ML-r²SCAN+rVV10 gives non-crystalline Hf11.1Si9.8Ta7.5Y4.3O67.2 (remark: a learned potential made the glass) a mass density of 6.33 g/cm³.
ML-r²SCAN+rVV10 predicts that non-crystalline SiAsTe (atomic ratio Si:As:Te = 29:33:38) (remark: a learned potential made the glass) has a mass density of 4.41 g/cm³.
ML-r²SCAN+rVV10 predicts that amorphous Ca38La36Pd26 oxide (remark: a learned potential made the glass) has a mass density of 5.24 g/cm³.
ML-r²SCAN+rVV10 predicts that non-crystalline La–Al–O–N (29.9 at.% La, 11.6 at.% Al, 50.9 at.% O and 7.6 at.% N) (remark: a learned potential made the glass) has a mass density of 5.62 g/cm³.
ML-r²SCAN+rVV10 predicts that Ta61Ga32Ge7 amorphous alloy (remark: a learned potential made the glass) has a mass density of 13.26 g/cm³.
ML-r²SCAN+rVV10 gives non-crystalline Y24.6La9.8Hf4.7O60.9 (remark: a learned potential made the glass) a mass density of 5.92 g/cm³.
ML-r²SCAN+rVV10 predicts that non-crystalline AlSiSbS (atomic ratio Al:Si:Sb:S = 26:12:35:27) (remark: a learned potential made the glass) has a mass density of 4.02 g/cm³.
ML-r2SCAN meta-GGA predicts that amorphous Co55Zr20W25 (remark: a learned potential made the glass) has a mass density of 11.29 g/cm³.
ML-r²SCAN+rVV10 gives amorphous Ge25As23Sb4Y48 (remark: a learned potential made the glass) a mass density of 5.39 g/cm³.
ML-r²SCAN+rVV10 gives non-crystalline TiGaTeSe (atomic ratio Ti:Ga:Te:Se = 6:5:40:49) (remark: a learned potential made the glass) a mass density of 5.00 g/cm³.
ML-r2SCAN meta-GGA gives non-crystalline CoMoSiB (atomic ratio Co:Mo:Si:B = 28:9:47:16) (remark: a learned potential made the glass) a mass density of 5.89 g/cm³.
ML-r²SCAN+rVV10 gives non-crystalline AsTeSe (atomic ratio As:Te:Se = 8:73:19) (remark: a learned potential made the glass) a mass density of 5.46 g/cm³.
ML-r²SCAN+rVV10 gives non-crystalline Ge14.9Si12.4B7.3O65.5 (remark: a learned potential made the glass) a mass density of 2.82 g/cm³.
ML-r²SCAN+rVV10 gives non-crystalline In33.2W3.1Zn2.3O61.4 (remark: a learned potential made the glass) a mass density of 6.92 g/cm³.
ML-r²SCAN+rVV10 gives non-crystalline Si–B–Y–O–N (29.1 at.% Si, 10.4 at.% B, 2.1 at.% Y, 21 at.% O and 37.4 at.% N) (remark: a learned potential made the glass) a mass density of 2.80 g/cm³.
ML-r²SCAN+rVV10 gives amorphous 57.4ZnO·31.8TeO2·8.2WO3·2.6P2O5 (remark: a learned potential made the glass) a mass density of 5.58 g/cm³.
ML-r²SCAN+rVV10 predicts that non-crystalline SbSe (atomic ratio Sb:Se = 13:87) (remark: a learned potential made the glass) has a mass density of 4.55 g/cm³.
ML-r²SCAN+rVV10 gives non-crystalline ZnSbSe (atomic ratio Zn:Sb:Se = 25:13:62) (remark: a learned potential made the glass) a mass density of 4.90 g/cm³.
ML-r²SCAN+rVV10 gives amorphous La68P32 oxide (remark: a learned potential made the glass) a mass density of 5.35 g/cm³.
ML-r²SCAN+rVV10 predicts that non-crystalline Si–La–Al–O–N (27.4 at.% Si, 9.6 at.% La, 4.6 at.% Al, 23.4 at.% O and 35.1 at.% N) (remark: a learned potential made the glass) has a mass density of 3.97 g/cm³.
ML-r2SCAN meta-GGA predicts that a-BiNbAl (atomic ratio Bi:Nb:Al = 62:19:19) (remark: a learned potential made the glass) has a mass density of 8.17 g/cm³.
ML-r²SCAN+rVV10 predicts that non-crystalline B23.5Na10.4Si6.5Zn3O56.5 (remark: a learned potential made the glass) has a mass density of 2.33 g/cm³.
ML-r²SCAN+rVV10 gives amorphous Al51Zn49 oxide (remark: a learned potential made the glass) a mass density of 4.12 g/cm³.
ML-r²SCAN+rVV10 gives non-crystalline Zr27.5Y4.2Pb3.5O64.8 (remark: a learned potential made the glass) a mass density of 5.80 g/cm³.